Estimates for ideal, clean interfaces

estimated r²SCAN+rVV10 predicts that I41/a BaMoO4(112) on Pnma GdGaO3(100) has an ideal work of separation (W_sep) of 1.36 J m-2.

estimated r²SCAN+rVV10 predicts that TmTl(111) [Pm-3m] with a Ti5Al2C3(0001) [R-3m] overlayer has an ideal work of separation (W_sep) of 2.93 J m-2.

estimated r²SCAN+rVV10 predicts that Ca4Sb2O(001) [I4/mmm] with a lanthanum fluorosulfide (001) [P4/nmm] overlayer has an ideal work of separation (W_sep) of 0.46 J m-2.

estimated r²SCAN+rVV10 predicts that iridium(111) [Fm-3m] with an YGe3(021) [Cmcm] overlayer has an ideal work of separation (W_sep) of 3.56 J m-2.

estimated r²SCAN+rVV10 predicts that potassium(110) on C49-type titanium disilicide (001) (remark: this method has passed no lab check, and failed one on pairs that react) has a separation work of 0.8 J m-2.

estimated r²SCAN+rVV10 gives ThNi2(0001) [P6/mmm] with an yttrium tetraboride (100) [P4/mbm] overlayer an ideal work of separation (W_sep) of 3.62 J m-2.

estimated r²SCAN+rVV10 gives lutetium niobate (010) [C2/c] with a lead(110) [Fm-3m] overlayer (remark: this method failed a lab check: work of separation) an ideal work of separation (W_sep) of 0.36 J m-2.

estimated r²SCAN+rVV10 gives ScPt(110) [Pm-3m] with a zirconium digermanide (010) [Cmcm] overlayer an ideal work of separation (W_sep) of 2.63 J m-2.

estimated r²SCAN+rVV10 predicts that Fm-3m LaH2(111) on P4/nmm LaCuOS(001) (remark: this method failed a lab check: work of separation) has an ideal work of separation (W_sep) of 1.41 J m-2.

estimated r²SCAN+rVV10 gives aluminum arsenide (100) [F-43m] with a chrome carbide (100) [Pnma] overlayer (remark: this method failed a lab check: work of separation) an ideal work of separation (W_sep) of 2.96 J m-2.

estimated r²SCAN+rVV10 gives dinickel germanide (001) [Pnma] with a hafnium disilicide (010) [Cmcm] overlayer an ideal work of separation (W_sep) of 4.37 J m-2.

estimated r²SCAN+rVV10 gives magnesium(0001) on niobium nitride (001) (remark: this method has passed no lab check, and failed one on pairs that react) a separation work of 1.44 J m-2.